formula	functional	electron barrier height [eV]
AlN(10−10)–Pd(001) interface	ML-r²SCAN+rVV10 with HSE06 band edges	3.61
LiNbO3(11−20)–Pb(001) interface	ML-r²SCAN+rVV10 with HSE06 band edges	0.64
HfSiO4(101)–Pd(001) interface	ML-r²SCAN+rVV10 with HSE06 band edges	4.31
YPO4(100)–Cu(111) interface	ML-r²SCAN+rVV10 with HSE06 band edges	3.64
Sc2Si2O7(111)–NiAl(110) interface	ML-r²SCAN+rVV10 with HSE06 band edges	2.01
Ga(010) on GaPO4(01−12) (berlinite structure)	ML-r²SCAN+rVV10 with HSE06 band edges	2.38
B2O3(01−11)–Pt(111) interface	ML-r²SCAN+rVV10 with HSE06 band edges	4.28
LiTaO3(10−10)–Ni(001) interface	ML-r²SCAN+rVV10 with HSE06 band edges	1.47